Estimated by a model fitted to DFT

Formula & Symmetry & Case & Functional & Remark & Result \\
\hline
rutile (TiO2) & - & substitutional N impurity at the O site neighboring H in an interstitial position (N_O–H_i) & ML-estimated HSE06 & shallow levels aren't counted & charge-state transition level (6+/0) under the CBM 1.89 eV \\
4H-SiC & P63mc & Be on Si's site next to In on Si's site & ML-estimated HSE06 & shallow levels aren't counted & charge-state transition level (0/1-) under the CBM 2.75 eV \\
rutile GeO2 & - & substitutional P impurity at the Ge site neighboring a substitutional Ti impurity at the Ge site (P_Ge–Ti_Ge) & ML-HSE06 & shallow levels aren't counted & charge-state transition level (1+/1-) under the CBM 0.14 eV \\
zincblende Si0.5Ge0.5 & - & substitutional B impurity at the Ge site neighboring a substitutional Pd impurity at the Ge site (B_Ge–Pd_Ge), ordered alloy & estimated HSE06 & shallow levels aren't counted & charge-state transition level (0/1-) under the CBM 0.79 eV \\
diamond-cubic Ge & Fd-3m & Bi on Ge's site next to Te on Ge's site & ML-HSE06 & shallow levels aren't counted & charge-state transition level (3+/1+) under the CBM 0.51 eV \\
rutile SnO2 & P42/mnm & F on O's site next to Si on Sn's site & ML-estimated HSE06 & shallow levels aren't counted & charge-state transition level (2+/1+) under the CBM 2.73 eV \\
baddeleyite-type HfO2 & - & substitutional C impurity at the Hf site neighboring a substitutional Ta impurity at the Hf site (C_Hf–Ta_Hf) & ML-estimated HSE06 & shallow levels aren't counted & charge-state transition level (3-/4-) under the CBM 0.55 eV \\
cubic In2O3 & - & substitutional Ca impurity at the In site neighboring Cu in an interstitial position (Ca_In–Cu_i) & ML-HSE06 & shallow levels aren't counted & charge-state transition level (1+/0) under the CBM 0.65 eV \\
monoclinic ZrO2 & P21/c & La on Zr's site next to a vacancy of Zr & surrogate HSE06 & shallow levels aren't counted & charge-state transition level (0/1-) under the CBM 4.04 eV \\
hexagonal La2O3 & - & substitutional Sr impurity at the La site neighboring Na in an interstitial position (Sr_La–Na_i) & estimated HSE06 & shallow levels aren't counted & charge-state transition level (1+/0) under the CBM 4.87 eV \\
zinc-blende InP & F-43m & Ga on P's site next to interstitial Na & ML-predicted HSE06 & shallow levels aren't counted & charge-state transition level (0/1-) under the CBM 0.55 eV \\
c-Si & - & substitutional Pt neighboring Fe in an interstitial position (Pt_Si–Fe_i) & ML-estimated HSE06 & shallow levels aren't counted & charge-state transition level (1+/0) under the CBM 0.68 eV \\
ZB GaAs & - & substitutional F impurity at the As site neighboring a substitutional Sn impurity at the Ga site (F_As–Sn_Ga) & ML-HSE06 & shallow levels aren't counted & charge-state transition level (3+/1+) under the CBM 1.3 eV \\
wurtzite AlN & P63mc & Fe on Al's site next to Mg on Al's site & ML-predicted HSE06 & shallow levels aren't counted & charge-state transition level (0/1-) under the CBM 4.51 eV \\
beta-Ga2O3 & C2/m & Cd on Ga's site next to Hf on Ga's site & surrogate HSE06 & shallow levels aren't counted & charge-state transition level (1+/0) under the CBM 3.62 eV \\
α-Al2O3 & - & substitutional Ga impurity at the Al site neighboring C in an interstitial position (Ga_Al–C_i) & ML-HSE06 & shallow levels aren't counted & charge-state transition level (3-/4-) under the CBM 0.18 eV \\